- MgSn2 (I4/mmm), (110) surface: an ML model of the study of adsorption in HSE06 (starting from r2SCAN's structures) HSE06-calculated nitrogen adsorption energy ΔE_N 0.58 eV
- R-3m BaTiF6 (11-20)/F-43m SiC (110) heterostructure: ML-r2SCAN+rVV10 with HSE06 band edges band offset VBM(BaTiF6) − VBM(SiC) -5.19 eV